ZrCu5 deposited on CdZnTe2(001) by ML-r²SCAN with HSE06 band edges (remark: this method failed a lab check) => electron barrier 0.65 eV
PdInF5 (space group #194), F vacancy by ML-DD-RSH-CAM (remark: further charges may be stable) => transition level above valence band (+1/0) 4.45 eV
In3AlO6 (space group R-3), Sn on In's site by ML-r²SCAN with HSE06 band edges (remark: further charges may be stable) => transition level above valence band (+1/0) 3.31 eV
Mn (space group #53), Mn vacancy (V_Mn) diffusion, path: the easiest by ML-r²SCAN on a learned potential's paths => migration barrier 0.67 eV
Y2CoCuGa4 (space group #38) by ML-r²SCAN => bulk modulus 96 GPa
SbAsSe4 (space group P1), neutral Se vacancy, Se-rich by ML-r²SCAN => defect formation energy 0.66 eV
NaYCu2O4 (space group I4/mmm) by ML-r²SCAN+U => energy of formation -1.92 eV per atom
Rb2WSe4 (space group #62), (101) face, from the bulk band edges by ML-HSE06 => ionization potential 5.28 eV
Na6MoPd3Au2O10 (space group #217) by ML-r²SCAN+rVV10 => shear modulus 26.3 GPa
rock salt-type KCl(001) with an Ir(001) overlayer by ML-r²SCAN+rVV10 with HSE06 band edges => electron barrier 3.19 eV
BiAsO3 (space group Pnma) by ML-HSE06 => predicted band gap 3.49 eV
CdSnBAsSe2 (space group #160) by ML-r²SCAN and r²SCAN+rVV10 => electronic permittivity 10.0